Crystal; Space group; Case; Theory; Remark; Formation energy in the 0 charge state with the Fermi level at the valence band maximum [eV]
MgZn2S3; Imm2; S vacancy, in the growth that favours it most; ML-r²SCAN with HSE06 band edges; further charges may be stable; 2.3
SrSi₇As₁₀; P1, #1; interstitial H atom (Hᵢ), in the growth environment that most promotes this defect; ML-r²SCAN with HSE06 band edges; further charges may be stable; 1.4
ZnCdTe₂; I4̄2d, #122; I replacing Te (I(Te)), in the growth environment that most promotes this defect; ML-r²SCAN+rVV10 with HSE06 band edges; further charges may be stable; 1.4
Sn₂BeMgAs₄; I4̄, #82; Al replacing Be (Al(Be)), in the growth environment that most promotes this defect; ML-r²SCAN+rVV10 with HSE06 band edges; further charges may be stable; 0.7
MoIn₂O₆; P4₂/mnm, #136; In-on-Mo antisite (In(Mo)), in the growth environment that most promotes this defect; ML-r²SCAN with HSE06 band edges; further charges may be stable; 5.7
NaPO₃; P1̄, #2; Li replacing Na (Li(Na)), in the growth environment that most promotes this defect; ML-r²SCAN with HSE06 band edges; further charges may be stable; 0.3
W₂Li₂O₇; P1̄, #2; Ag replacing W (Ag(W)), in the growth environment that most promotes this defect; ML-r²SCAN with HSE06 band edges; further charges may be stable; 4.8
NbLiO₃; R3̄, #148; Sc replacing Nb (Sc(Nb)), in the growth environment that most promotes this defect; ML-r²SCAN with HSE06 band edges; further charges may be stable; 3.2
HfTiO4; Cmmm; Ti vacancy, in the growth that favours it most; ML-r²SCAN with HSE06 band edges; further charges may be stable; 6.8
GaS; R3̄m, #166; S vacancy defect (v(S)), in the growth environment that most promotes this defect; ML-r²SCAN+rVV10 with HSE06 band edges; further charges may be stable; 1.6
SnCu₂SiTe₂S₂; C2, #5; Sb replacing Sn (Sb(Sn)), in the growth environment that most promotes this defect; ML-r²SCAN with HSE06 band edges; further charges may be stable; 0.9
DyKSe₂; R3̄m, #166; K self-interstitial (Kᵢ), in the growth environment that most promotes this defect; ML-r²SCAN+rVV10 with HSE06 band edges; further charges may be stable; 2.4